Learned estimates of DFT results for real and hypothetical materials (not simulated directly).

ML-r2SCAN meta-GGA predicts that Mg11SnAs8 (P-3m1, no. 164) (at 300 K) has a lattice thermal conductivity without isotope scattering of 1.17 W/(m K).
ML-r2SCAN meta-GGA gives BiTlS5 (I-4, no. 82) (temperature: 300) a direction-averaged phonon thermal conductivity of the isotopically pure crystal at 300 K from the Boltzmann transport equation with r2SCAN of 0.43 W/(m K).
ML-r²SCAN+rVV10 predicts that Mg6ZrIn4Ag4Te16 (Cc, no. 9) has a direction-averaged phonon thermal conductivity of the isotopically pure crystal at 300 K from the Boltzmann transport equation with r2SCAN of 0.98 W/(m K).
ML-r2SCAN meta-GGA predicts that CsNaGdNbO5 (P4/nmm) (at 300 K) has a lattice thermal conductivity without isotope scattering of 2.62 W/(m K).
ML-r²SCAN+U gives Na5PuO6 (C2/m, no. 12) (at 300 K) a lattice thermal conductivity without isotope scattering of 2.54 W/(m K).
ML-r2SCAN meta-GGA predicts that Mg8Si7PoF48 (P-1) (at 300 K) has a lattice thermal conductivity without isotope scattering of 2.30 W/(m K).
ML-r2SCAN meta-GGA gives CdAg2SnF8 (P-1, no. 2) (at 300 K) a lattice thermal conductivity without isotope scattering of 0.80 W/(m K).
ML-r2SCAN meta-GGA predicts that Ca2ZnTiO5 (Ima2, no. 46) (at 300 K) has a lattice thermal conductivity without isotope scattering of 3.08 W/(m K).
ML-r²SCAN+rVV10 gives barium diselenide (BaSe2) (C2/m, no. 12) (at 300 K) a lattice thermal conductivity without isotope scattering of 1.97 W/(m K).
ML-r²SCAN+rVV10 predicts that AgScSnTe3 (P21/m) (at 300 K) has a lattice thermal conductivity without isotope scattering of 0.70 W/(m K).
ML-r2SCAN meta-GGA gives Cs2ScSn4O10F (I4/m, no. 87) (at 300 K) a lattice thermal conductivity without isotope scattering of 4.0 W/(m K).
ML-r²SCAN+rVV10 predicts that PtCo2F8 (P-1, no. 2) (at 300 K) has a lattice thermal conductivity without isotope scattering of 3.7 W/(m K).
ML-r2SCAN meta-GGA predicts that GaCr5S8 (F-43m) (at 300 K) has a lattice thermal conductivity without isotope scattering of 14.5 W/(m K).
ML-r2SCAN meta-GGA predicts that Al8Zn3HgO16 (Imma) (at 300 K) has a lattice thermal conductivity without isotope scattering of 9.7 W/(m K).
ML-r2SCAN meta-GGA gives SrVO2(SeO3)F (Pbca) (at 300 K) a lattice thermal conductivity without isotope scattering of 1.47 W/(m K).
ML-r2SCAN meta-GGA predicts that MgGa2Se2S2 (C2, no. 5) (at 300 K) has a lattice thermal conductivity without isotope scattering of 9.2 W/(m K).